Within an ML model of the study of adsorption in HSE06+D4 (starting from r2SCAN+rVV10's structures), LuY3O6 (21-31) [R-3, #148] is found to have a H adsorption energy (HSE06+D4) of -0.31 eV.

Sr3CuMoO6 [R-3c] was studied in ML-r2SCAN+U, where its predicted band gap Eg equals 0.87 eV.